Estimated by a model fitted to DFT

[ML-r2SCAN+rVV10] Sb(0001) on TiO2(001) (anatase structure) (remark: this method failed a lab check: a work of adhesion's change between two substrates): separation work = 0.33 J/m^2